Compound & Space group & System & Functional & Remark & Result \\
\hline
hexagonal LaNbSi$_{3}$ & P6$_{3}$/mmc, No. 194 & - & ML-r2SCAN meta-GGA & - & reflectance at 633 nm 49.6 % \\
rhombohedral NaScS$_{2}$ & R-3m, No. 166 & evaluated at temperature T = 300 K & ML-r2SCAN meta-GGA & - & median lifetime of the phonons responsible for heat conduction 4.4 ps \\
triclinic NaY$_{6}$Zr$_{2}$Pt$_{2}$RhO$_{18}$ & P-1, No. 2 & - & ML-r2SCAN meta-GGA & - & m$_{e}$* along c 3.7 m_e \\
V$_{3}$Pt/ZnO(000-1) & - & - & ML-r2SCAN with HSE06 band edges & this method failed a lab check & φ$_{Bp}$ 2.35 eV \\
cubic SrYAl$_{4}$ & F-43m, No. 216 & - & ML-r2SCAN meta-GGA & - & L* 80.8 \\
BaZnOSe & P63mc & - & ML-r2SCAN meta-GGA & - & constant-volume specific heat (Cv, 298 K) 0.307 J/g·K \\
hexagonal InBrF$_{2}$ & P6$_{3}$/mmc, No. 194 & - & ML-r2SCAN meta-GGA & - & average volume per atom 20.5 Å³ per atom \\
triclinic MgInF$_{5}$ & P-1, No. 2 & - & ML-HSE06 hybrid DFT & - & predicted band gap in the presence of spin-orbit coupling 7.05 eV \\
monoclinic RaYb$_{2}$F$_{8}$ & C2/m, No. 12 & - & ML-r2SCAN meta-GGA & - & electron polaron coupling constant α 19.1 \\
monoclinic Ca$_{5}$ErV$_{6}$O$_{20}$ & Cm, No. 8 & - & ML-PBEsol+U & - & maximum effective transverse piezoelectric coefficient e$_{31}$,f 0.51 C m⁻² \\
hexagonal PrAgCo & P-62m, No. 189 & - & ML-r2SCAN meta-GGA & - & product of resistivity and mean free path 34.0 ×10⁻¹⁶ Ω m² \\
orthorhombic Si$_{3}$Ge$_{3}$Se$_{4}$S$_{4}$ & Pna2$_{1}$, No. 33 & - & ML-HSE06 hybrid DFT & - & predicted minimum direct band gap 2.38 eV \\
triclinic MnAg$_{2}$SnTe$_{3}$Se & P1, No. 1 & - & ML-r2SCAN+rVV10 & - & elastic stiffness constant C$_{33}$ 56 GPa \\
Sc2Ta2TiGa15W4 & Immm & - & ML-r2SCAN meta-GGA & - & interband part of Im ε(ω) at a photon energy of 5 eV 14.2 \\
AsO2F & Cmme & - & ML-r2SCAN + SOC & - & conduction-band spin splitting 0.0 meV \\
monoclinic Ti$_{5}$Re$_{2}$O$_{14}$ & P2$_{1}$/c, No. 14 & - & ML-r2SCAN meta-GGA & - & elastic stiffness constant C$_{44}$ 134.2 GPa \\